{"formula": "NaPb2SbO4", "sg": "Pmmn, no. 59", "xc": "ML-r2SCAN+rVV10 shifted to the HSE06 gap", "index of refraction n for 589 nm light": 2.40}
{"formula": "Ni(NO3)2", "sg": "Pa-3", "xc": "ML-r2SCAN+U shifted to the HSE06 gap", "index of refraction n for 589 nm light": 1.74}
{"formula": "DyGeCl7", "sg": "C2/c", "xc": "ML-r2SCAN+rVV10 shifted to the HSE06 gap", "index of refraction n for 589 nm light": 1.80}
{"formula": "Fr4V2WCl12", "sg": "Fm-3m", "xc": "ML-r2SCAN+U+rVV10 shifted to the HSE06 gap", "index of refraction n for 589 nm light": 1.91}
{"formula": "K2LiPaSe4", "sg": "P2/m, no. 10", "xc": "ML-r2SCAN+rVV10 shifted to the HSE06 gap", "index of refraction n for 589 nm light": 2.53}
{"formula": "FrZn2NaI4", "sg": "P2/m", "xc": "ML-r2SCAN+rVV10 shifted to the HSE06 gap", "index of refraction n for 589 nm light": 2.06}
{"formula": "Na3TaS4", "sg": "I4/mmm", "xc": "ML-r2SCAN shifted to the HSE06 gap", "index of refraction n for 589 nm light": 2.65}
{"formula": "Sc3Al3Sb2O14", "sg": "P21", "xc": "ML-r2SCAN shifted to the HSE06 gap", "index of refraction n for 589 nm light": 1.93}
{"formula": "V3H31C26O17", "sg": "Cm, no. 8", "xc": "ML-r2SCAN+rVV10 shifted to the HSE06 gap", "index of refraction n for 589 nm light": 1.80}
{"formula": "MgZnS2", "sg": "Pmn2_1, no. 31", "xc": "ML-r2SCAN shifted to the HSE06 gap", "index of refraction n for 589 nm light": 2.20}
{"formula": "CsAlSi3P4", "sg": "P2_1/m, no. 11", "xc": "ML-r2SCAN shifted to the HSE06 gap", "index of refraction n for 589 nm light": 3.04}
{"formula": "BaAl2Bi2O7", "sg": "R32", "xc": "ML-r2SCAN shifted to the HSE06 gap", "index of refraction n for 589 nm light": 1.90}
{"formula": "CsAgSe", "sg": "Cmcm", "xc": "ML-r2SCAN+rVV10 shifted to the HSE06 gap", "index of refraction n for 589 nm light": 2.23}
{"formula": "Ni3MoO6", "sg": "P-3m1", "xc": "ML-r2SCAN+U shifted to the HSE06 gap", "index of refraction n for 589 nm light": 2.50}
{"formula": "Ga6(BO3)5F3", "sg": "P6_3/m, no. 176", "xc": "ML-r2SCAN shifted to the HSE06 gap", "index of refraction n for 589 nm light": 1.70}
{"formula": "C6H8ClLiN2", "sg": "C2/c, no. 15", "xc": "ML-r2SCAN+rVV10 shifted to the HSE06 gap", "index of refraction n for 589 nm light": 1.72}
{"formula": "Rb2Li2CeSe4", "sg": "C2/m, no. 12", "xc": "ML-r2SCAN+rVV10 shifted to the HSE06 gap", "index of refraction n for 589 nm light": 2.62}
{"formula": "Na2KAlF6", "sg": "R3", "xc": "ML-r2SCAN shifted to the HSE06 gap", "index of refraction n for 589 nm light": 1.349}
{"formula": "Mg2ScMoO6", "sg": "P1", "xc": "ML-r2SCAN+U shifted to the HSE06 gap", "index of refraction n for 589 nm light": 2.27}
{"formula": "In2Li2NpSe5", "sg": "C2/m, no. 12", "xc": "ML-r2SCAN+rVV10 shifted to the HSE06 gap", "index of refraction n for 589 nm light": 3.00}
{"formula": "BaNi2SiSeS3", "sg": "P1, no. 1", "xc": "ML-r2SCAN+rVV10 shifted to the HSE06 gap", "index of refraction n for 589 nm light": 2.94}
{"formula": "Fr2Cd3S4", "sg": "Fmmm, no. 69", "xc": "ML-r2SCAN+rVV10 shifted to the HSE06 gap", "index of refraction n for 589 nm light": 2.29}
{"formula": "NaY(CO3)2", "sg": "C2/c", "xc": "ML-r2SCAN shifted to the HSE06 gap", "index of refraction n for 589 nm light": 1.65}
{"formula": "SrCa3Cd2O6", "sg": "C2/m, no. 12", "xc": "ML-r2SCAN shifted to the HSE06 gap", "index of refraction n for 589 nm light": 2.00}